# ML estimates for real and hypothetical materials (not simulated directly)

[ML-r²SCAN+rVV10] Cu(001) deposited on orthorhombic perovskite-type LaScO3(001) (remark: this method failed a lab check): ideal work of separation = 1.29 J/m^2
[ML-HSE06] Hf1 Rb1 S2 [P3m1]: predicted E_gap = 0.00 eV
[ML-r²SCAN+rVV10] amorphous Si50Sn24Sr20Ga6 oxide (remark: a learned potential made the glass): gravimetric density = 3.91 g/cc
[ML-r²SCAN+rVV10] glassy Ge–Sb–S (13 at.% Ge, 32 at.% Sb and 55 at.% S) (remark: a learned potential made the glass): gravimetric density = 3.93 g/cc
[ML-r²SCAN] Au2 In3 Sc3 [P-62m]: modulus of elasticity in shear = 43.6 GPa
[ML-r²SCAN+rVV10] KMgF3(100) (Pm-3m)/GaAs(110) (F-43m) (remark: this method failed a lab check): ideal work of separation = 0.26 J/m^2
[ML-r²SCAN] interface between Y3Pt and amorphous HfSiO4 (remark: a learned potential made the glass; this method failed a lab check): metal gate effective work function = 3.71 eV
[ML-r²SCAN] HfRu/InGaAs2(110): interfacial energy = 0.89 J/m^2
[ML-r²SCAN] Ba-doped hcp-Co at 400 K: ΔG_seg (bulk → GB) = -2.07 eV
[ML-r²SCAN+U and HSE06] Lu3Sc3AlBiO12 [Pnma]: ion-clamped dielectric constant = 4.30
[ML-r²SCAN] Tl2MgF4 [P4/mmm]: ion-clamped dielectric constant = 3.21
[ML-r²SCAN+rVV10] LiH2I [Cmcm]: formation energy per atom = -0.65 eV/atom
[ML-r²SCAN+U] Ag1 Be1 Cu1 F6 [P4_2nm]: predicted E_gap = 0.45 eV
[ML-r²SCAN with HSE06 band edges] Ge2 Mg1 Mn1 O6 [C2/c], V_{O}, in the growth that favours it most (remark: further charges may be stable): formation energy for E_F in the middle of the band gap = 1.17 eV
[ML-r²SCAN+rVV10] Pnma SrZrO3(010) on C2/c NdB3O6(10-1) (remark: this method failed a lab check): ideal work of separation = 1.25 J/m^2
[ML-r²SCAN] Ca1 Co12 [I4/mmm]: formation energy per atom = 0.05 eV/atom